Output of a DFT surrogate for possibly hypothetical materials.

We ran ML-r²SCAN on YAg2Zn3 in P6/mmm and found that its first (lowest) plasmon energy is 11.0 eV.

We ran ML-r²SCAN on GaIrCaSi2 in I-4m2, no. 119 and found that its first (lowest) plasmon energy is 17.0 eV.

When Bi2AgTlTa6Te in P2, no. 3 is calculated with ML-r²SCAN, the first (lowest) plasmon energy is 17.3 eV.

When Ga4Al7Sc3 in C2/m, no. 12 is calculated with ML-r²SCAN, the first (lowest) plasmon energy is 15.1 eV.

We ran ML-r²SCAN on Ta3Y2Ge4 in Cmce, no. 64 and found that its first (lowest) plasmon energy is 18.2 eV.

When Sc2Pt4Zn5 in P21 is calculated with ML-r²SCAN, the first (lowest) plasmon energy is 12.9 eV.

When InZn8Ce3 in P63/mmc, no. 194 is calculated with ML-r²SCAN, the first (lowest) plasmon energy is 12.6 eV.

When tellurium monoxide in R-3m, no. 166 is calculated with ML-r2SCAN+rVV10, the first (lowest) plasmon energy is 4.3 eV.

When AuCuRhY in Pmmm, no. 47 is calculated with ML-r²SCAN, the first (lowest) plasmon energy is 12.2 eV.

We ran ML-r²SCAN on Sc2Ni3As4Pt3W2 in Pmmn, no. 59 and found that its first (lowest) plasmon energy is 19.7 eV.

When CaYTe2 in I4/mmm is calculated with ML-r²SCAN, the first (lowest) plasmon energy is 2.0 eV.

We ran ML-r²SCAN on Sc4GeC5 in I4/m, no. 87 and found that its first (lowest) plasmon energy is 14.9 eV.

When Y2Sc2B2Rh3 in P6/mmm is calculated with ML-r²SCAN, the first (lowest) plasmon energy is 12.2 eV.

We ran ML-r²SCAN on MgMnB4 in P6/mmm and found that its first (lowest) plasmon energy is 20.7 eV.

When RuNSi2 in Cm, no. 8 is calculated with ML-r²SCAN, the first (lowest) plasmon energy is 20.1 eV.

When Zr4NiIr3 in I4/mmm is calculated with ML-r²SCAN, the first (lowest) plasmon energy is 13.6 eV.

We ran ML-r²SCAN on GaCuMgSc in F-43m, no. 216 and found that its first (lowest) plasmon energy is 13.6 eV.

When Co9VMg2 in P4/mmm, no. 123 is calculated with ML-r²SCAN, the first (lowest) plasmon energy is 13.7 eV.

We ran ML-r²SCAN on NiRh2S2 in Pmn21 and found that its first (lowest) plasmon energy is 22.1 eV.

We ran ML-r²SCAN on FeLa3O in Pnma, no. 62 and found that its first (lowest) plasmon energy is 10.8 eV.

When Ca2Ni5B2 in R-3m is calculated with ML-r²SCAN, the first (lowest) plasmon energy is 11.5 eV.

When Ir2NbGe in I4/mmm is calculated with ML-r²SCAN, the first (lowest) plasmon energy is 18.3 eV.

We ran ML-r²SCAN on Pd2AgNi6Al5 in P4/mmm, no. 123 and found that its first (lowest) plasmon energy is 16.3 eV.

When La5Co4GeRh3 in Pmm2 is calculated with ML-r²SCAN, the first (lowest) plasmon energy is 11.8 eV.